Approximate values from a learned model for known or invented materials (not calculations)

[ML-r²SCAN+rVV10] zirconium trisulfide (001)/molybdenum(110) junction (remark: this method failed a lab check): work of separation (WoS) = 2.8 J m⁻²
[ML-r²SCAN+rVV10] R-3m Ba2NF(0001) on I41/amd ZrSiO4(110) (remark: this method failed a lab check): work of separation (WoS) = 0.9 J m⁻²
[ML-r²SCAN+rVV10] rhodium(100)/thorium(100) junction (remark: this method failed a lab check): work of separation (WoS) = 5.2 J m⁻²
[ML-r²SCAN+rVV10] AlInP2(112) [zincblende (110)]/Y3TaO7(010) junction (remark: this method failed a lab check): work of separation (WoS) = 1.1 J m⁻²
[ML-r²SCAN+rVV10] tantalum(110)/aluminum carbide (0001) junction (remark: this method failed a lab check): work of separation (WoS) = 2.1 J m⁻²
[ML-r²SCAN+rVV10] silver(100)/Mo3Ge(110) junction (remark: this method failed a lab check): work of separation (WoS) = 3.1 J m⁻²
[ML-r²SCAN+rVV10] lanthanum zirconate (110)/LiAlSi(110) junction (remark: this method failed a lab check): work of separation (WoS) = 0.9 J m⁻²
[ML-r²SCAN+rVV10] vanadium diboride (10-11)/Ga2AsP(100) [zincblende (110)] junction (remark: this method failed a lab check): work of separation (WoS) = 1.5 J m⁻²